Surrogate-model predictions

| Formula | Theory | Work of separation W_sep [J/m²] |
|---|---|---|
| I4/mcm Cr5B3(101) on I4/mmm TiAl3(001) | ML-estimated r2SCAN+rVV10 | 4.98 |